Provenance: each value below was estimated by a machine-learned model emulating the named method, and none was calculated or measured. Some random noise has been added.

We consider the interface between Ir (111) and B-type pentoxide-structured Nb2O5 (110) containing 2.7 magnesium atoms per square nanometre (remark: this method failed a lab check: a work of adhesion's change between two substrates), for which the ML-estimated r2SCAN+rVV10 relaxed adhesion energy (work per area to split the interface, minimized over which surface keeps the impurity) is 1.94 J/m².
Property: E_bind for neutral defects (energy released on pairing); system: the Se–Mn complex (Se_{Si}–Mn_{i}) in diamond cubic silicon (Fd-3m, cubic); ML-estimated hybrid DFT (HSE06) value: 0.93 eV.
If you need the work of separation (relaxed separated slabs minus the joined interface, per unit area, with the impurity on its preferred side) for Tl (0001) on HfO2 (210) (polar orthorhombic hafnia type) with 5.00 ML of phosphorus where the two meet (remark: not checked against measurements), ML-estimated DFT (r2SCAN) gives 0.5 J/m².
Using ML-estimated r2SCAN+rVV10, we find that the interfacial work of separation (both surfaces relaxed, impurity retained by the one that binds it more strongly) for Pd (111)/tungsten carbide-structured MoC (10-10) with 1.1e15 oxygen atoms per square centimetre between film and substrate (remark: this method has passed no lab check, and failed one on pairs that react) is about 1.1 J/m².
The ML-estimated DFT (r2SCAN) functional places the interface segregation energy (referenced to the dopant inside the semiconductor, negative if the best interface site attracts it) for an interstitial chlorine atom at the interface between Mg and Si (111) (remark: an idealized interface) at -4.8 eV.
ML-estimated DFT (r2SCAN) puts the interfacial dopant segregation energy for indium on the Si sublattice at the boundary between Si (110) and a film of ScCo (remark: an idealized interface) at about -1.0 eV.
If you need the binding energy (neutral defects, > 0 is attractive) for a substitutional beryllium impurity at the boron site complexed with an interstitial iron atom in h-BN, ML-estimated hybrid DFT (HSE06) gives 4.87 eV.
The ML-estimated DFT (r2SCAN) number for the relaxed interfacial work of separation of Co (0001) on orthorhombic perovskite-structured LaScO3 (100) with 11.7 atoms/nm² of sulfur where the two meet (remark: not checked against measurements) is 0.1 J/m².
Density functional theory with ML-estimated r2SCAN+rVV10 puts the relaxed separation work for the NiAl (110)/rock salt-structured ZrC (001) stack with a sheet density of 6.0e14 boron atoms per cm² between the layers (remark: this method has passed no lab check, and failed one on pairs that react) at about 3.8 J/m².
[ML-estimated hybrid DFT (HSE06)] The incremental interstitial binding energy for an interstitial manganese atom trapped by a complex of one vacancy and four Se on adjoining lattice sites in Ge (germanium) (remark: all defects neutral) is about 1.05 eV.
The ML-estimated hybrid DFT (HSE06) data give the binding energy (positive if they attract) (between neutral defects) for the Hf-Hf pair (Hf_i–Hf_i) in anatase TiO2 (I41/amd, tetragonal) as -0.39 eV.
The ML-estimated DFT (r2SCAN) functional places the minimum segregation energy (interface minus semiconductor interior, at the most favourable site) for the TiGe2/SiGe (001) interface with zinc at a site normally held by Si (remark: an idealized interface) at -1.2 eV.
Modelling a Sn–Pd defect pair (Sn_Zr–Pdᵢ) in baddeleyite (zirconia) with ML-estimated hybrid DFT (HSE06), one finds that the binding energy (positive if they attract) (between neutral defects) is 0.31 eV.
Our ML-estimated DFT (r2SCAN) estimate of the relaxed work of adhesion for Sb (0001) on C40-structured TaSi2 (10-11) with 0.30 ML of boron where the two meet (remark: not checked against measurements) is 0.6 J/m².
